Estimates, from a fitted model

Columns: ML-estimated θ_D [K]; ML-estimated thermal conductivity [W m⁻¹ K⁻¹]; ML-estimated average volume per atom [Å³]; ML-estimated shear modulus [GPa]; ML-estimated melting temperature [K]
Ba0.75Sr0.25Pt4As6: 266, 2.18, 19.60, 52, 1500
Rh0.77Ru0.23: 485, 112, 13.64, 156, 2100
Si0.97Ge0.03: 605, 48.5, 20.2, 62, 1500
AgSe4TlV: 141, 0.485, 25.6, 9.6, 830
Ba3Pr4Zn3O12: 365, 1.70, 15.16, 57, 1800
MnO2Ta: 405, 15.6, 11.32, 91, 2000
LuFe5.31Ga6.69: 363, 9.3, 14.35, 62, 1300
Mo3P4: 550, 15.4, 15.18, 112, 1900